amorphous Si97Zn3 oxide | ML-r2SCAN with HSE06's shift (remark: a learned potential made the glass; this method failed a lab check) | estimated Tauc band gap: 7.39 eV
crystalline RuW on an a-HfO₂ substrate, with 4.5 O/nm² at the interface | ML-r²SCAN (remark: a learned potential made the glass) | unrelaxed work of adhesion: 2.75 J/m^2
MgGeAs₂ in #122, As-site Se | ML-HSE06 (remark: further charges may be stable) | acceptor ionization energy (-/0): 1.26 eV
Mg₀.₃₃Si₀.₃Al₀.₂₆Ti₀.₁₁O₁.₅₄ glass | an ML model of a learned potential | mass density: 2.79 g/cc
Mg₃Hf₂N₄ in #59 | ML-HSE06 | estimated band gap: 0.00 eV
Ba₂SrAs₄ in #43, As-site Si | ML-r2SCAN+rVV10 with HSE06 band edges (remark: further charges may be stable) | transition level ε(0/+) measured from the VBM: 0.28 eV
monolayer InSe on Cu(100) | ML-r2SCAN+rVV10 | rigid work of separation: 0.85 J/m^2
Tm₂Co₃Si₅ in #15, Tm/Co site exchange, charge: 0 | ML-r²SCAN | energy required to interchange two atoms on nearby lattice sites: 4.26 eV
Ga₀.₁₂₅Al₀.₈₇₅N/In₀.₁₈₇₅Al₀.₄₃₇₅Ga₀.₃₇₅N heterojunction, pseudomorphic on AlN(0001) | ML-HSE06 + SOC (remark: this method failed a lab check) | conduction band offset Ec(In₀.₁₈₇₅Al₀.₄₃₇₅Ga₀.₃₇₅N) − Ec(Al₀.₈₇₅Ga₀.₁₂₅N): -1.31 eV
NiSi(111) [Pnma]/PdTe₂(0001) [P3̄m1] stack | ML-r2SCAN+rVV10 (remark: this method failed a lab check) | work of separation: 1.72 J/m^2
TiZn₃ deposited on β-Ga₂O₃(001) | ML-r2SCAN with HSE06 band edges (remark: this method failed a lab check) | n-type barrier height: 0.02 eV
Hf₂Co₂Sn in #65 | ML-r²SCAN | Drude plasma energy ħΩ_p: 3.35 eV
Fe(110) [Im3̄m]/BaMg₂Sb₂(101̄1) [P3̄m1] stack | ML-r2SCAN+rVV10 (remark: this method failed a lab check) | work of separation: 1.51 J/m^2
Zn2PdSb2 in C2/m | ML-r2SCAN+rVV10 | Drude plasma energy ħΩ_p: 4.80 eV
LuYCo₂C₂ in #47 | ML-HSE06 | estimated band gap: 0.00 eV
C₁₀H₁₈MnN₄O₁₀ in #12 | ML-r2SCAN+U+rVV10 | electron band mass: 6.1 mₑ
Rh₂Si deposited on ZnO(0001) | ML-r2SCAN with HSE06 band edges (remark: this method failed a lab check) | n-type barrier height: -0.45 eV
Ga₀.₆₅Al₀.₃₅Ox glass | ML-r2SCAN+rVV10 (remark: a learned potential made the glass) | formation energy E_f: -2.42 eV atom⁻¹
NdBO₃(011) [Pnma]/SrZn₂As₂(0001) [P3̄m1] interface | ML-r2SCAN+rVV10 with HSE06 band edges (remark: 4f levels left out) | valence band offset Ev(NdBO₃) − Ev(SrZn₂As₂): -3.11 eV
SrZrO₃(110) [Pm3̄m]/ErNiSb(100) [F4̄3m] interface | ML-r2SCAN+rVV10 with HSE06 band edges (remark: 4f levels left out) | valence band offset Ev(SrZrO₃) − Ev(ErNiSb): -3.88 eV
Ta in Au at 600 K | ML-r²SCAN | grain boundary segregation free energy: -0.16 eV
Ag₂CdSiSe₂O₂ in #5 | ML-r²SCAN | electron band mass: 0.227 mₑ
Li₆Mg₃Hf₂Zr₄N₁₂ in #12 | ML-r²SCAN | estimated band gap: 1.64 eV
Na₃BaO₄ (110) in #31 | ML-r²SCAN | VBM depth below vacuum: 2.88 eV